Within ML-r²SCAN, Y2Cu2Al (C2/m) is found to have a transverse wave speed c_T of 2.22 km s⁻¹. Within ML-r²SCAN, Ta2CoNiIr2Mg2 (P-4m2) is found to have a transverse wave speed c_T of 2.35 km s⁻¹. Within ML-r²SCAN, BaMgAu2Zn2 (P-3m1) is found to have a transverse wave speed c_T of 1.66 km s⁻¹. La3TmCo8SiB2 (C2/m) was studied in ML-r²SCAN, where its transverse wave speed c_T equals 2.32 km s⁻¹. Within ML-r²SCAN, Ag2PdTe4 (P-1) is found to have a transverse wave speed c_T of 1.45 km s⁻¹. Within ML-r²SCAN, RuMg (Pnma) is found to have a transverse wave speed c_T of 2.89 km s⁻¹. Within ML-r2SCAN+rVV10, Ba2IrZn (R3m) is found to have a transverse wave speed c_T of 0.984 km s⁻¹. Within ML-r²SCAN, KTlCdF4 (Pmmm) is found to have a transverse wave speed c_T of 1.74 km s⁻¹. Al2Se2S (I4_1md) was studied in ML-r2SCAN+rVV10, where its transverse wave speed c_T equals 2.44 km s⁻¹. Within ML-r²SCAN, Zn7In2Ga6Ag6Au3 (P4/mmm) is found to have a transverse wave speed c_T of 1.33 km s⁻¹. Within ML-r²SCAN, CaScC4 (C2/m) is found to have a transverse wave speed c_T of 4.41 km s⁻¹. Ni2CoB2 (P4/mbm) was studied in ML-r²SCAN, where its transverse wave speed c_T equals 3.86 km s⁻¹. Within ML-r2SCAN+U, V5Cu2Ni2AsO18 (P4/nmm) is found to have a transverse wave speed c_T of 3.27 km s⁻¹. Within ML-r²SCAN, Ba2HfReN5 (I4/mmm) is found to have a transverse wave speed c_T of 2.56 km s⁻¹. Within ML-r²SCAN, Sc3NiGa3Si2 (P-62m) is found to have a transverse wave speed c_T of 3.61 km s⁻¹. NbPd5Al2 (I4/mmm) was studied in ML-r²SCAN, where its transverse wave speed c_T equals 2.72 km s⁻¹.